Rough figures, taken from calculations and perturbed at random

compound, space group, case, functional, remark, result
GaAs, F-43m, "tungsten migration by the interstitial mechanism, zinc-blende, charge +2, unpaired electrons: 2", approximate r2SCAN, "The search reached its limit of time before it had tried every likely hop, so a lower path is likelier than usual; If the spin changes on the way, to 4 unpaired electrons, the barrier in r2SCAN could be as low as 1.17 eV; If the spin changes on the way, to 4 unpaired electrons, the barrier in HSE06 could be as low as 1.24 eV", hopping barrier for long-range diffusion (in all three dimensions) 1.95 eV
bixbyite Y2O3, -, Al on Y's site next to Zr on Y's site, approximate HSE06, -, Fermi-level-dependent binding energy at mid-gap 0.36 eV
Si, -, "As_Si-V_Si pair with charge 0, diamond-cubic, unpaired electrons: 1", approximate HSE06, -, activation energy for migration (in all three dimensions) 1.31 eV
GeO2, P3121, "As interstitial in charge state +3, α-quartz", approximate HSE06, -, kinetic barrier to long-range diffusion (along [0 1 0]) 1.08 eV
HfO2, Pca21, "Co_i in the +3 charge state, polar orthorhombic", approximate r2SCAN, "At the highest saddle the closed shell isn't the lowest electronic state; If the spin changes on the way, to 4 unpaired electrons, the barrier in r2SCAN could be as low as 2.86 eV; If the spin changes on the way, to 4 unpaired electrons, the barrier in HSE06 could be as low as 2.84 eV; If the spin changes on the way, to 2 unpaired electrons, the barrier in r2SCAN in the smaller cell could be as low as 3.11 eV", migration barrier (along [0 0 1]) 3.7 eV
4H-SiC, -, S replacing a C atom, approximate HSE06, -, energy of the +1/0 transition above the valence band top 2.65 eV
cubic diamond (C), -, As on C's site next to As on C's site, approximate HSE06, As_C–As_C(0) has rearranged away from the named sites; the host may rearrange around As_C–As_C(0); As_C–As_C(0) may not be converged, pair binding energy (As_C(0) + As_C(0) → As_C–As_C(0)) 0.65 eV
hafnon (HfSiO4), -, 1NN complex of P at a site normally held by Si with La on the Hf sublattice, approximate HSE06, -, binding energy of the pair in charge state +1 0.38 eV
InGaZnO4, P2/m, "Al substituting for Zn next to a Sn atom occupying an In site, an ordered alloy", approximate HSE06, -, Fermi-level-dependent binding energy at the conduction band's bottom -0.11 eV
α-Al2O3, R-3c, one H atom in an interstitial position adjacent to the Cl-on-O substitution, approximate HSE06, -, "+2/0 level, VBM-referenced 5.55 eV"
wurtzite GaN, P63mc, missing Ga atom beside substitutional Zn on the Ga sublattice, approximate HSE06, Zn_Ga–v_Ga can rearrange into a lower defect, binding energy when E_F lies at mid-gap -0.41 eV
bixbyite Sc2O3, -, N occupying one O site and a single Al atom replacing Sc side by side, approximate HSE06, the host may rearrange around Al_Sc–N_O(+3), location of ε(+3/+2) above the valence band edge 1.34 eV